Surrogate-model predictions

According to ML-hybrid DFT (HSE06), the complex formed by N in an interstitial position and a Ba atom occupying a Hf lattice site in monoclinic hafnia (space group P2_1/c, No. 14) (remark: shallow levels aren't counted) has an ε(0/+1) − E_v of 1.65 eV.
According to estimated hybrid DFT (HSE06), the complex formed by Co in an interstitial position and a P atom occupying a Zr lattice site in monoclinic zirconium dioxide (remark: shallow levels aren't counted) has an ε(0/+1) − E_v of 3.77 eV.
According to ML-estimated hybrid DFT (HSE06), the complex formed by Fe in an interstitial position and a Ga atom occupying an O lattice site in θ-aluminum oxide (space group C2/m, No. 12) has a complex binding energy for (Ga_O-Fe_i)⁺¹ formed from Ga_O⁰ + Fe_i⁺¹ (> 0 is attractive) of 1.37 eV.
According to estimated hybrid DFT (HSE06), the complex formed by Li in an interstitial position and a Sn atom occupying a Zn lattice site in sphalerite zinc telluride (remark: shallow levels aren't counted) has an ε(+1/+3) − E_v of 0.54 eV.